Calculated results with some random noise added

wurtzite ZnO, complex formed by a Sn dopant on a Zn site and a vacancy on the O sublattice
functional: approximate HSE06 hybrid DFT
remark: Sn_Zn–v_O(+4) may not be converged
(4+/2+) thermodynamic transition level above the valence band edge: 0.13 eV

ferroelectric orthorhombic HfO2, complex formed by a Sr dopant on a Hf site and a Ti dopant on a Hf site
functional: approximate HSE06 hybrid DFT
(3-/4-) thermodynamic transition level above the valence band edge: 5.46 eV